Surrogate-model predictions

Formula & Case & Method & Binding energy of the pair in charge state +3 [eV] \\
\hline
rutile TiO2 & interstitial C atom directly beside the Nb-on-Ti substitution & estimated HSE06 & 0.11 \\